Rough figures, taken from calculations and perturbed at random.

Checked the approximate r²SCAN+rVV10 with HSE06 band edges valence offset (film less substrate) for SiC(110) (F-43m) grown on cubic BAs(110) and got about -0.77 eV.
For reference, the approximate r²SCAN+rVV10 with HSE06 band edges valence offset (film less substrate) for monoclinic Cu2GeSe3(010) grown on orthorhombic LaInO3(100) is about 2.6 eV.
We report the approximate r²SCAN+rVV10 with HSE06 band edges valence offset (film less substrate) for orthorhombic CaSO4(010) grown on orthorhombic BaBr2(100) as about -1.9 eV.
Property: valence offset (film less substrate); system: rhombohedral NaInS2(10-14) grown on cubic Mg2Ge(111); approximate r²SCAN+rVV10 with HSE06 band edges value: about -2.52 eV.
Approximate r²SCAN+rVV10 with HSE06 band edges | rhombohedral BaTiO3(11-20) grown on cubic Mg2Ge(111) | valence offset (film less substrate) | -3.7 eV
Density functional theory with approximate r²SCAN+rVV10 with HSE06 band edges puts the valence offset (film less substrate) for F-43m InAs(110) on P-3m1 CaMg2Bi2(0001) at -0.53 eV.
Approximate r²SCAN+rVV10 with HSE06 band edges | orthorhombic Ge2ON2(100) grown on SiO2(101) (I-42d) | valence offset (film less substrate) | about 0.99 eV
The approximate r²SCAN+rVV10 with HSE06 band edges value of the valence offset (film less substrate) for tetragonal Cu2CdGeTe4(103) grown on orthorhombic Cu2MgSiS4(010) is 1.71 eV.
Using approximate r²SCAN+rVV10 with HSE06 band edges, we find that the valence offset (film less substrate) for tetragonal NbO2(101) grown on cubic Si(111) is -0.89 eV.
Going by approximate r²SCAN+rVV10 with HSE06 band edges, the valence offset (film less substrate) for cubic RuSe2(100) grown on orthorhombic MoO3(100) should be about 2.03 eV.
